Calculated results with some random noise added

When the Ge_Si-Vac_Si complex in β-Si3N4 (space group P63/m) is calculated with approximate hybrid DFT (HSE06) (remark: Ge_Si–v_Si can rearrange into a lower defect; v_Si can rearrange into a lower defect), the binding energy E_b (positive means attraction) for neutral pair from neutral constituents is 0.69 eV.